Estimates, from a fitted model

For each compound: ML-estimated thermal conductivity [W/(m K)]; ML-estimated atomic volume [Å³]; ML-estimated Debye temperature [kelvins]; ML-estimated melting point [K]
YTlSe2 1.19 28 194 1538
Fe6TeS8 (Fm-3m, no. 225) 2.57 17.2 328 1201
SmGd2 (P4/nmm, no. 129) 6.2 33 169 1348
CsI0.9Br0.1 0.80 47 126 880
Y3Co5O12 7.7 10.8 563 2038
As4CuO22S5 3.31 13.3 331 738
rhenium tetrafluoride 2.73 13.3 245 668
Sr2IrPdO6 2.89 12.8 314 1623
CrSiS3 2.78 19.2 337 1261
CuCo0.7Ge1.3O4 4.05 11.0 423 1407
TbLiSe2 2.05 23 245 1662
Eu0.46Mg0.54Te 1.46 32 195 1491
Y4Mn2As5 2.41 22 299 1857
RbTbTe2 1.52 37 176 1569
Zr0.96Sc0.04O1.926 5.5 11.4 585 2650
HfCoAs 6.3 14.9 374 1954
CeSbSeS2O4 1.63 19.0 256 1017
NiSbFe 20.1 15.7 320 1253
LaZnF4 1.91 14.4 312 1115
NaI0.99Cl0.01 1.52 34 165 924
Dy0.9Nd0.1VO4 7.0 13.6 413 2031
Ba1.5Sr0.5GdInTe5 0.59 35 167 1331
GaSiTe3 1.06 30 184 886
Pb0.9Sn0.1S 1.09 26 199 1202
CaV2AuO 4.14 15.3 294 1667
Bi4AsSe3 0.64 28 163 855
Rb4NiF9 1.12 17.2 225 750
K2BiCl5 0.55 30 169 739
Y0.41LiLu0.59F4 4.13 11.8 381 1139
Al0.35Ga1.65O3 (C2/m, no. 12) 11.3 10.3 596 2010
cadmium germanium nitride 21.0 13.1 460 1604
MgSiN2Yb0.0184Ho0.0016O0.03 18.5 10.8 866 2140